# A fitted model's guesses

## Hf6ZnIn (R-3)
ML-r2SCAN+rVV10, from the Fermi surface results
average Drude plasma frequency: 3.0 eV

## Zr2V2Co3Mo3W2 (P4/mbm)
ML-DFT (r2SCAN) results
ωp: 2.5 eV

## Ca₅Ag₂Sb (I4/mcm)
ML-DFT (r2SCAN) results
ωp: 2.3 eV

## Mg₄Sn₂N (I4/mmm)
ML-DFT (r2SCAN) results
ωp: 4.2 eV

## Ca₃Zn₂In₄ (C2/m)
ML-DFT (r2SCAN) results
ωp: 3.7 eV

## V₃Pd₂₂In₇ (Fmmm)
ML-DFT (r2SCAN) results
ωp: 2.4 eV

## Ti₆CrIr₅ (Cmmm)
ML-DFT (r2SCAN) results
ωp: 4.1 eV

## Y₄AlMg (F4̄3m)
ML-DFT (r2SCAN) results
ωp: 1.5 eV